Properties predicted by machine learning.

Task: estimate the ML-r2SCAN result for LiAgHgGeS4 (Pc).
Answer: α_e 0.88

Q: What does ML-r2SCAN give for Sr₂SiGeP₄ (No. 82)?
A: The α_e is 1.01.

Q: What does ML-r²SCAN+rVV10 and r²SCAN give for C₃H₅CoO₂ (No. 14)?
A: The α_e is 4.4.

Task: estimate the ML-r2SCAN result for LaAuC₂O₆ (No. 15).
Answer: α_e 4.6

Q: What does ML-r²SCAN+rVV10 and r²SCAN give for SbSe₂ (No. 12)?
A: The α_e is 0.95.

Q: What does ML-r2SCAN give for Ag₅FeTlNa₅O₈ (No. 15)?
A: The α_e is 1.23.

Task: estimate the ML-r2SCAN result for SmO₂Li₂Cl (No. 62).
Answer: α_e 4.0

Task: estimate the ML-r²SCAN+rVV10 and r²SCAN result for GaAgZn₂Te₄ (No. 121).
Answer: α_e 0.172

Q: What does ML-r2SCAN give for Ag₂N₄H₁₂SO₄ (No. 114)?
A: The α_e is 2.92.

Q: What does ML-r²SCAN+rVV10 and r²SCAN give for GaNaAs₂Se₆ (No. 163)?
A: The α_e is 0.66.

Q: What does ML-r²SCAN+rVV10 and r²SCAN give for BeLi₂GeTe₄ (No. 121)?
A: The α_e is 0.301.

Task: estimate the ML-r2SCAN result for TaNiIn (F-43m).
Answer: α_e 0.132

Q: What does ML-r²SCAN+rVV10 and r²SCAN give for PbCa₂SrSe₃S (No. 123)?
A: The α_e is 1.36.

Q: What does ML-r2SCAN give for Lu5Gd11O24 (P1)?
A: The α_e is 1.85.

Task: estimate the ML-r²SCAN+rVV10 and r²SCAN result for SnLuYS₄ (No. 82).
Answer: α_e 1.88

Task: estimate the ML-r²SCAN+rVV10 and r²SCAN result for CeSiTe₄ (No. 36).
Answer: α_e 1.68